Within ML-r2SCAN with HSE06 band edges, a Si$_\text{N}$ center in magnesium silicon nitride (space group Pna2$_{1}$) (remark: further charges may be stable) is found to have a (0/−1) level relative to the valence band maximum of 2.91 eV.
A N$_\text{Te}$ center in cesium telluride (space group Fm$\bar{3}$m) was studied in ML-r2SCAN+rVV10 with HSE06 band edges (remark: further charges may be stable), where its (0/−1) level relative to the valence band maximum equals 2.57 eV.
Within ML-r2SCAN with HSE06 band edges, a Li$_\text{Mn}$ center in Mn$_{3}$Ag$_{6}$As$_{4}$S$_{12}$ (space group I$\bar{4}$) (remark: further charges may be stable) is found to have a (0/−1) level relative to the valence band maximum of 0.17 eV.
Within ML-HSE06, a F$_\text{O}$ center in C$_{9}$H$_{7}$NO$_{4}$Zn (space group C2/c) (remark: further charges may be stable) is found to have a (0/−1) level relative to the valence band maximum of 4.52 eV.
Within ML-DD-RSH-CAM, a Se$_\text{Ba}$ center in Bi$_{2}$BaSe$_{4}$ (space group Imma) (remark: further charges may be stable) is found to have a (0/−1) level relative to the valence band maximum of 0.86 eV.
Within ML-r2SCAN with HSE06 band edges, a V$_\text{F}$ center in RhScF$_{6}$ (space group R$\bar{3}$) (remark: further charges may be stable) is found to have a (0/−1) level relative to the valence band maximum of 3.92 eV.
Within ML-HSE06, a Li$_\text{Sr}$ center in SrCdS$_{2}$O$_{8}$ (space group P$\bar{3}$) (remark: further charges may be stable) is found to have a (0/−1) level relative to the valence band maximum of 0.55 eV.
A V$_\text{P}$ center in InZnPS (space group R3m) was studied in ML-HSE06 (remark: further charges may be stable), where its (0/−1) level relative to the valence band maximum equals 1.21 eV.
Within ML-r2SCAN with HSE06 band edges, a Zn$_\text{Mg}$ center in ordered Mg$_{0.5}$Zn$_{0.5}$As (space group P2$_{1}$2$_{1}$2$_{1}$) (remark: further charges may be stable) is found to have a (0/−1) level relative to the valence band maximum of 1.34 eV.
Within ML-HSE06, F vacancy in SrSnF6 (space group R-3) (remark: further charges may be stable) is found to have a (0/−1) level relative to the valence band maximum of 6.01 eV.
Within ML-r2SCAN+rVV10 with HSE06 band edges, a P$_\text{N}$ center in zinc azide (space group P2$_{1}$/c) (remark: further charges may be stable) is found to have a (0/−1) level relative to the valence band maximum of 2.77 eV.
An Au$_\text{S}$ center in Au$_{3}$V$_{2}$ScBaS$_{7}$ (space group P2$_{1}$/m) was studied in ML-HSE06 (remark: further charges may be stable), where its (0/−1) level relative to the valence band maximum equals 0.80 eV.
A Si$_\text{Ga}$ center in Ga$_{2}$Sr$_{3}$P$_{4}$ (space group C2/c) was studied in ML-HSE06 (remark: further charges may be stable), where its (0/−1) level relative to the valence band maximum equals 1.65 eV.
Within ML-DD-RSH-CAM, interstitial H in K3LaBi2Se6 (space group C2/m) (remark: further charges may be stable) is found to have a (0/−1) level relative to the valence band maximum of 1.88 eV.
Tb on the Ge site in Ca$_{2}$Mg$_{2}$GeSi (space group P4mm, No. 99) was studied in ML-r2SCAN with HSE06 band edges (remark: further charges may be stable; 4f levels left out), where its (0/−1) level relative to the valence band maximum equals 0.27 eV.
O vacancy in Li2Ti4O9 (space group P21) was studied in ML-HSE06 (remark: further charges may be stable), where its (0/−1) level relative to the valence band maximum equals 4.27 eV.
A V$_\text{Ag}$ center in SnZnCuAgO$_{4}$ (space group I$\bar{4}$) was studied in ML-r2SCAN+rVV10 with HSE06 band edges (remark: further charges may be stable), where its (0/−1) level relative to the valence band maximum equals 0.27 eV.
A Fe$_\text{Ga}$ center in ordered Ga$_{0.2}$Al$_{0.8}$P (space group Imm2) was studied in ML-HSE06 (remark: further charges may be stable), where its (0/−1) level relative to the valence band maximum equals 1.01 eV.
Within ML-r2SCAN with HSE06 band edges, a Ca$_\text{Zn}$ center in ZnCa$_{11}$Sr$_{4}$O$_{16}$ (space group I4/mmm) (remark: further charges may be stable) is found to have a (0/−1) level relative to the valence band maximum of 4.83 eV.
Pb on Bi's site in BiSc(BO3)2 (space group R-3) was studied in ML-r2SCAN with HSE06 band edges (remark: further charges may be stable), where its (0/−1) level relative to the valence band maximum equals 1.31 eV.
A Si$_\text{As}$ center in Sr$_{3}$As$_{4}$ (space group Fdd2) was studied in ML-HSE06 (remark: further charges may be stable), where its (0/−1) level relative to the valence band maximum equals 0.66 eV.
A N$_\text{O}$ center in strontium yttrium tantalate (space group P2$_{1}$/c) was studied in ML-r2SCAN with HSE06 band edges (remark: further charges may be stable), where its (0/−1) level relative to the valence band maximum equals 2.16 eV.
Within ML-r2SCAN with HSE06 band edges, N on O's site in Ca6Hf3Zr3N2O15 (space group Cm) (remark: further charges may be stable) is found to have a (0/−1) level relative to the valence band maximum of 0.83 eV.
Within ML-r2SCAN with HSE06 band edges, a Cr$_\text{Dy}$ center in cubic dysprosium oxide (remark: further charges may be stable; 4f levels left out) is found to have a (0/−1) level relative to the valence band maximum of 4.55 eV.
Within ML-r2SCAN+rVV10 with HSE06 band edges, a H$_\text{i}$ center in Ni$_{3}$Cs$_{2}$S$_{4}$ (space group P6$_{3}$/mmc) (remark: further charges may be stable) is found to have a (0/−1) level relative to the valence band maximum of 1.86 eV.
Mg on Mn's site in Mn2MoO6 (space group P42/mnm) was studied in ML-r2SCAN with HSE06 band edges (remark: further charges may be stable), where its (0/−1) level relative to the valence band maximum equals 0.22 eV.
A Sr$_\text{Ca}$ center in orthorhombic perovskite potassium calcium fluoride was studied in ML-HSE06 (remark: further charges may be stable), where its (0/−1) level relative to the valence band maximum equals 8.66 eV.
Within ML-HSE06, a C$_\text{As}$ center in Sr$_{4}$SbAsO (space group I4mm) (remark: further charges may be stable) is found to have a (0/−1) level relative to the valence band maximum of 0.95 eV.
Within ML-r2SCAN with HSE06 band edges, a N$_\text{Se}$ center in gallium(III) selenide (space group Cc) (remark: further charges may be stable) is found to have a (0/−1) level relative to the valence band maximum of 0.28 eV.
A Co$_\text{Sn}$ center in tin disulfide (space group P$\bar{3}$m1) was studied in ML-HSE06 (remark: further charges may be stable), where its (0/−1) level relative to the valence band maximum equals 1.15 eV.
F on Se's site in IrSbSe (space group P213) was studied in ML-HSE06 (remark: further charges may be stable), where its (0/−1) level relative to the valence band maximum equals 1.61 eV.
Within ML-HSE06, a N$_\text{Ga}$ center in ordered Sc$_{0.5}$Ga$_{0.5}$N (space group Pmc2$_{1}$) (remark: further charges may be stable) is found to have a (0/−1) level relative to the valence band maximum of 2.34 eV.